HfLa on amorphous HfO2
functional: ML-r2SCAN
remark: a learned potential made the glass; this method failed a lab check
effective gate work function φ$_m$,eff: 3.3 eV

Ni$_3$Zr gate electrode on amorphous ZrO$_2$
functional: ML-r2SCAN
remark: a learned potential made the glass; this method failed a lab check
effective gate work function φ$_m$,eff: 4.0 eV

Fe3Ca on amorphous Al2O3
functional: ML-r2SCAN
remark: a learned potential made the glass; this method failed a lab check
effective gate work function φ$_m$,eff: 3.3 eV

Mo$_3$Rh gate electrode on amorphous ZrO$_2$
functional: ML-r2SCAN
remark: a learned potential made the glass; this method failed a lab check
effective gate work function φ$_m$,eff: 4.1 eV

AuCr gate electrode on amorphous SiO$_2$
functional: ML-r2SCAN
remark: a learned potential made the glass; this method failed a lab check
effective gate work function φ$_m$,eff: 4.4 eV

crystalline Zr3TaC4 on amorphous ZrO2 with 7 O/nm² between them
functional: ML-r2SCAN
remark: a learned potential made the glass; this method failed a lab check
effective gate work function φ$_m$,eff: 3.7 eV

Tl$_3$Ba gate electrode on amorphous Al$_2$O$_3$, with 4.5 interfacial O atoms per nm²
functional: ML-r2SCAN
remark: a learned potential made the glass; this method failed a lab check
effective gate work function φ$_m$,eff: 4.2 eV

crystalline Mo3VC4 on amorphous ZrO2
functional: ML-r2SCAN
remark: a learned potential made the glass; this method failed a lab check
effective gate work function φ$_m$,eff: 4.2 eV